Estimated by a model fitted to DFT

surrogate DFT (r2SCAN) run on SiGe (F-43m), Fe migration by the interstitial mechanism, ordered zinc-blende, charge +2 finished: migration barrier = 0.68 eV
ML-estimated DFT (r2SCAN) run on C (Fd-3m), Y migration by the vacancy mechanism, diamond-cubic, on C's site, paired with a vacancy of C, charge 0 finished: migration barrier = 9.72 eV
ML-predicted hybrid DFT (HSE06) run on MgO (Fm-3m), As diffusing interstitially, rock-salt, net charge 0 finished: migration barrier = 0.74 eV
ML-predicted DFT (r2SCAN) run on GeO2 (P42/mnm), Cr diffusing interstitially, rutile, singly positive finished: migration barrier = 0.57 eV
ML-predicted DFT (r2SCAN) run on Si (Fd-3m), Sc–vacancy pair moving on the Si sublattice, diamond-cubic, singly negative finished: migration barrier = 2.16 eV
ML-hybrid DFT (HSE06) run on ZnTe (F-43m), Cr diffusing interstitially, zinc-blende, singly positive finished: migration barrier = 0.51 eV
ML-predicted hybrid DFT (HSE06) run on GaP (F-43m), Si–vacancy pair moving on the Ga sublattice, zinc-blende, doubly negative finished: migration barrier = 2.64 eV
estimated DFT (r2SCAN) run on SnO (P4/nmm), C migration by the vacancy mechanism, tetragonal, on O's site, paired with a vacancy of O, charge 0 finished: migration barrier = 1.52 eV
ML-estimated DFT (r2SCAN) run on BN (P63/mmc), Cu migration by the interstitial mechanism, hexagonal, charge -1 finished: migration barrier = 0.14 eV
ML-predicted hybrid DFT (HSE06) run on AlAs (F-43m), Zr–vacancy pair moving on the Al sublattice, zinc-blende, doubly negative finished: migration barrier = 2.01 eV
ML-estimated DFT (r2SCAN) run on CdTe (F-43m), Be diffusing interstitially, zinc-blende, net charge 0 finished: migration barrier = 0.64 eV
surrogate hybrid DFT (HSE06) run on InGaZnO4 (P2/m), Al diffusing interstitially, ordered crystalline, singly positive finished: migration barrier = 1.17 eV
estimated DFT (r2SCAN) run on SiC (P63mc), Mn diffusing interstitially, 4H, net charge 0 finished: migration barrier = 2.51 eV
ML-estimated DFT (r2SCAN) run on YF3 (Pnma), Ga migration by the interstitial mechanism, orthorhombic, charge +3 finished: migration barrier = 1.58 eV
ML-predicted DFT (r2SCAN) run on ZrO2 (P21/c), Ti diffusing interstitially, monoclinic, net charge 0 finished: migration barrier = 2.44 eV
ML-predicted DFT (r2SCAN) run on BAs (F-43m), Hf diffusing interstitially, zinc-blende, doubly positive finished: migration barrier = 2.01 eV